These calculated values have been blurred a little, so none is exact

approximate HSE06 gives the Sr-on-Hf substitution paired with the Ta_Hf substitutional defect at nearest-neighbour distance in polar orthorhombic HfO2 in Pca21 (remark: some electrons of Sr_Hf–Ta_Hf(-4) may be the host's own) a -2/-4 level relative to the VBM of 5.15 eV.